Values estimated by a neural network for materials that may not exist (not calculations).

We ran ML-r2SCAN+rVV10 on the Xe (100) [Fm-3m]/Si (110) [Fd-3m] interface (remark: this method failed a lab check) and found that its work of separation W_sep is 0.14 J/m2.

When amorphous La20.3Ta10.7Si2.5Sr2.1O64.3 is calculated with ML-r²SCAN (remark: a learned potential made the glass), the predicted band gap including tail states is 4.09 eV.

We ran ML-r²SCAN on the largely disordered La3Mo–a-HfO2 interface (remark: a learned potential made the glass; this method failed a lab check) and found that its gate electrode EWF is 3.31 eV.

We ran ML-r2SCAN+rVV10 on CuP15 (P-1) and found that its conduction-band effective mass is 0.85 m_e.